Learned estimates of DFT results for known or invented materials:

With ML-r²SCAN+rVV10, we obtain for melt-quenched amorphous Al₀.₄₃La₀.₃₃Bi₀.₂₄O₀.₃₀₉N₀.₇₉₄ (remark: a learned potential made the glass) a Young's modulus of 86 GPa.
Calculations on melt-quenched amorphous Si₀.₉₈B₀.₀₂O₀.₅₄₃N₀.₉₆₅ with ML-r²SCAN+rVV10 (remark: a learned potential made the glass) yield a Young's modulus of 194 GPa.
With ML-r²SCAN+rVV10, we obtain for melt-quenched amorphous (TeO₂)₀.₅₇(SnO₂)₀.₃₁(SiO₂)₀.₁₂ (remark: a learned potential made the glass) a Young's modulus of 59 GPa.
Calculations on amorphous Ni68P32 oxide with ML-r²SCAN+rVV10 (remark: a learned potential made the glass) yield a Young's modulus of 80 GPa.
With ML-r²SCAN+rVV10, we obtain for amorphous W25S75 (remark: a learned potential made the glass) a Young's modulus of 30 GPa.
Calculations on melt-quenched amorphous Si₀.₄₉Y₀.₃₅B₀.₁₆O₁.₀₆₂N₀.₄₅₅ with ML-r²SCAN+rVV10 (remark: a learned potential made the glass) yield a Young's modulus of 105 GPa.
With ML-r²SCAN+rVV10, we obtain for melt-quenched amorphous (Ta₂O₅)₀.₃₉₇(TiO₂)₀.₅₂₉(Sc₂O₃)₀.₀₇₄ (remark: a learned potential made the glass) a Young's modulus of 102 GPa.
With ML-r²SCAN+rVV10, we obtain for melt-quenched amorphous Ge₄₈Te₃₈Se₁₄ (at.%) (remark: a learned potential made the glass) a Young's modulus of 29 GPa.